Surrogate-model predictions

zinc-blende GaAs [F-43m], Cl at an interstitial site as a nearest neighbour of the N_As substitutional defect | ML-estimated HSE06 (remark: shallow levels aren't counted) | 0/-1 level below the conduction band minimum: 0.56 eV